Formula	Space group	Case	Method	Remark	Result
Sr6Mg15Zn14Mo2Ir2	P3m1	-	ML-DFT-PBEsol	-	formation energy per atom -0.09 eV per atom
Pb4GeO6	Cc	(010) surface plane	ML-RPBE	-	CH3 adsorption energy using the revised PBE functional of Hammer, Hansen and Nørskov 1.42 eV
barium manganite	P1	-	ML-DFT-r2SCAN	without LO-TO splitting	maximum zone-center phonon frequency (no LO-TO splitting) 700 cm^-1
ScIr4	I4/mcm	-	ML-DFT-r2SCAN	-	elastic shear modulus 131 GPa
1L PdS2 in contact with Sb(0001)	-	-	ML-r2SCAN+rVV10	-	rigid work of separation 0.30 J m-2
Mg2B	Fm-3m	-	ML-DFT-r2SCAN	-	bulk elastic modulus 67 GPa
ZrGe on SiGe(110)	-	-	ML-r2SCAN with HSE06 band edges	this method failed a lab check	electron barrier height 0.59 eV
Na2CrF6	P21/c	-	ML-r2SCAN+U	without LO-TO splitting	maximum zone-center phonon frequency (no LO-TO splitting) 637 cm^-1
Zr6MoSb2	P-62m	-	ML-DFT-r2SCAN	-	bulk elastic modulus 116 GPa
Ba2NdCu3O6	P4/mmm	-	ML-r2SCAN+U	4f levels left out	estimated bandgap energy 0.93 eV
SrTi2O5	Pmmn	-	ML-DFT-r2SCAN	-	effective hole mass 3.20 m0
crystalline TiVC2 on amorphous ZrO2	-	-	ML-DFT-r2SCAN	a learned potential made the glass	unrelaxed work of adhesion 1.50 J m-2
TiNbMnFe	P4mm	-	ML-DFT-r2SCAN	-	plasma energy 3.65 eV
CePO4	I41md	-	ML-PBEsol+U	-	high-frequency dielectric constant 3.49
amorphous Si0.46As0.36Te0.18	-	-	ML-r2SCAN+rVV10	a learned potential made the glass	formation energy per atom 0.07 eV per atom
amorphous silicon aluminum titanium oxynitride (Al/(Si+Al+Ti) = 0.21, Ti/(Si+Al+Ti) = 0.05, N/(N+O) = 0.34)	-	-	ML-DFT-r2SCAN	a learned potential made the glass	estimated band gap including tail states 2.30 eV